formula	space group	theory	Drude plasma energy ħΩ_p [eV]
HoRuC2	Amm2	ML-r2SCAN	3.60
Sn5Sc3	Pmmm	ML-r2SCAN	4.05